Neither calculated nor measured, every value below is a machine-learned model's estimate of what the named method would find. Some random noise has been added.

Property: interfacial work of separation; system: a film of V(110) on rutile-structured TiO2(100) with sulfur impurities at 9.9e14 cm⁻² at the interface (remark: this method failed a lab check: a work of adhesion's change between two substrates); ML-r2SCAN+rVV10 value: about 0.44 J m-2.
The ML-r2SCAN interface segregation energy for an interface between Cr (bcc) and SiGe(110) containing bismuth substituting for Si (remark: an idealized interface) is -0.88 eV.
As for the Mn<sub>Si</sub>–C<sub>O</sub> pair in sinoite (Si<sub>2</sub>N<sub>2</sub>O), the pair binding energy (neutral pair from neutral constituents, energy cost of separating the pair) with ML-HSE06 comes out at 3.05 eV.
With the ML-r2SCAN functional, the interface segregation energy (referenced to the dopant inside the semiconductor, negative if the best interface site attracts it) for a single zinc interstitial placed at the TiCu2Al-on-Ge(111) interface (remark: an idealized interface) works out to -1.89 eV.
For a vacancy decorated with one As on adjacent substitutional sites in diamond-cubic germanium (Fd-3m) with aluminum at an interstitial site attached, we find the ML-HSE06 interstitial trapping energy (energy before capture minus energy after, neutral charge states throughout) to be 5.7 eV.
For reference, the ML-r2SCAN segregation energy (final minus initial energy as the dopant leaves the semiconductor interior for the best interface site) for a single sodium interstitial at the interface of Si(001) with an overlayer of BaGe6 (relaxed from COD 4341768) (remark: an idealized interface) is -2.5 eV.
In the case of V2O5(001) coated with Cu(001), with sulfur at a dose of 1.3e15 cm^-2 at the boundary (remark: this method failed a lab check: a work of adhesion's change between two substrates), the film-substrate work of separation (including relaxation, with the impurity remaining on the surface where it is more stable) from ML-r2SCAN+rVV10 is 0.41 J m-2.
